Values estimated by a neural network for real and hypothetical materials:

- (100)-oriented BeB₉O₁₃(OH)₃ surface [P1, triclinic]: ML-r2SCAN surface formation energy 0.53 J m-2
- (111)-oriented TiCu₅Sn₂ surface [P4/mmm, tetragonal]: ML-r2SCAN surface formation energy 1.12 J m-2